Estimated by a model fitted to DFT

ML-predicted r²SCAN predicts that migration of the As_N–Va_N pair in orthorhombic Si₂N₂O (q=+3) has a migration barrier of 3.58 eV.

estimated HSE06 predicts that the (Al_Ge–Cuᵢ) defect complex in Ge has a binding energy (neutral defects, isolated defects minus complex) of 1.17 eV.

ML-estimated HSE06 predicts that the (La_In–Ta_In) defect complex in CuAu-type InGaAs₂ (ordered alloy structure) has a binding energy (Fermi energy at the valence band edge, isolated defects minus complex) of 0.07 eV.

ML-predicted HSE06 gives the (S_P–Kᵢ) defect complex in InP a binding energy (neutral defects, isolated defects minus complex) of -0.35 eV.